Rb₂GeO₃ (Cmcm, No. 63) was studied in ML-HSE06+D3, where its estimated E_gap equals 5.0 eV.

Within ML-HSE06, CuPm₃Te₂ (C2/c, No. 15) (remark: 4f levels left out) is found to have an estimated E_gap of 0.0 eV.

Within ML-HSE06, VCr₂Fe₃O₁₁ (I4̄, No. 82) is found to have an estimated E_gap of 1.9 eV.

Eu₄Ta₇Be₁₀B₄C₁₂ (P6₃/mmc, No. 194) was studied in ML-HSE06, where its estimated E_gap equals 0.0 eV.

Sn₂Bi (Pnma, No. 62) was studied in ML-HSE06, where its estimated E_gap equals 0.0 eV.

Within ML-HSE06, barium nickel niobate (Ba₃NiNb₂O₉) (P3̄m1, No. 164) is found to have an estimated E_gap of 4.3 eV.

Within ML-GW (G0W0@r²SCAN), CsAs₂S₃ (Pmmn, No. 59) is found to have an estimated E_gap of 3.0 eV.

Ba3NbF10 (Cmcm) was studied in ML-HSE06, where its estimated E_gap equals 2.7 eV.